Cs₂Mn₅Si₅O₁₆ (space group P1), neutral V_O, O-rich / ML-r2SCAN+U / E_f: 5.3 eV
CePd2Si2 (space group I4/mmm), (001) surface / ML-RPBE / H adsorption energy (RPBE): -0.3 eV
CaGe₃ (space group P6₃/mmc), (101̄2) surface plane / ML-r2SCAN / E_vac − EF: 3.8 eV
ordered Mg₀.₅Cd₀.₅As₂ (space group Aem2), neutral V_Mg, Mg-rich / ML-r2SCAN+rVV10 / E_f: 3.3 eV
BaPt₂O₂ (space group I4₁/amd), V_O, in the growth that favours it most / ML-r2SCAN with HSE06 band edges (remark: further charges may be stable) / formation energy with the Fermi level at midgap: 1.7 eV
Zr2Ni on GaN(000-1) / ML-r2SCAN with HSE06 band edges (remark: this method failed a lab check) / ΦBn: 0.5 eV
amorphous Ba₀.₇Y₀.₃O₁.₁₅–GaN interface / ML-r2SCAN with hybrid band edges (remark: a learned potential made the glass; this method failed a lab check) / conduction-band offset ΔEc (barrier for electrons): 1.0 eV
amorphous Ti₀.₆Hf₀.₄O₁.₇₁P₀.₁₉–4H-SiC interface / ML-r2SCAN with hybrid band edges (remark: a learned potential made the glass; this method failed a lab check) / conduction-band offset ΔEc (barrier for electrons): 0.0 eV
BaV(PO₄)₂ (space group P1̄), O vacancy migration, ion charge: -2, path: the easiest / ML-r2SCAN on a learned potential's paths / migration barrier: 0.6 eV
ordered SrSe₀.₂Te₀.₈ (space group C2/m), (001) surface plane, from the bulk band edges / ML-r2SCAN+rVV10 / VBM depth below vacuum: 4.4 eV
LiHgGaSnP₂S₂ (space group P2) / ML-r2SCAN / Tr(κL)/3 of the isotopically pure material at 300 K (BTE, r2SCAN functional): 3 W/(m K)
La₂Hf₂O₇(110) with a RbH(110) overlayer / ML-r2SCAN+rVV10 (remark: this method failed a lab check) / W_sep: 0.7 J/m²
C₂₀H₁₈O₈ (space group P1̄) / ML-r2SCAN+rVV10 / effective mass of holes: 7 m₀
Na₂TeO₃ (space group C2/c) / ML-HSE06 / high-frequency dielectric constant: 2.9
BeSc₂GeS₆ (space group P2₁/c), Ag_Sc / ML-r2SCAN+rVV10 with HSE06 band edges (remark: further charges may be stable) / (-/0) acceptor level above the valence band: 0.9 eV
Mn6Zn3Ga4Fe3 (space group C2/m) / ML-r2SCAN / heat of formation: -0.1 eV atom⁻¹